These calculated values have been blurred a little, so none is exact.

The approximate r2SCAN meta-GGA functional places the complex binding energy (isolated defects minus complex) for C_O′′ + Si_Ga• → (C_O–Si_Ga)′ for a C_O-Si_Ga pair in monoclinic gallia at 0.6 eV.
Checked the approximate r2SCAN meta-GGA complex binding energy (isolated defects minus complex) for V_O•• + V_Si′′′′ → (V_O–V_Si)′′ for a V_O-V_Si pair in hafnium orthosilicate (I4₁/amd) (remark: v_O–v_Si can rearrange into a lower defect; v_Si(-4) may not be converged; v_Si can rearrange into a lower defect) and got about 5.4 eV.
The approximate HSE06 hybrid DFT functional places the complex binding energy (isolated defects minus complex) for Fermi level at the conduction band minimum for a Se_As-Sn_Ga pair in zinc-blende gallium(III) arsenide at about 0.2 eV.
The approximate r2SCAN meta-GGA prediction for the complex binding energy (isolated defects minus complex) for O_S× + V_W′′ → (O_S–V_W)′′ of O on S's site next to a vacancy of W in 2H-WS2 (P63/mmc) is about 0.48 eV.
At the approximate PBE0 level, the complex binding energy (isolated defects minus complex) for Al_Sn′ + V_O•• → (Al_Sn–V_O)• for an Al_Sn-V_O pair in rutile stannic oxide is about 1.54 eV.
This section concerns a P_C-Ti_Si pair in 4H-carborundum, whose complex binding energy (isolated defects minus complex) for Fermi level at the valence band maximum in approximate HSE06 hybrid DFT is 0.5 eV.
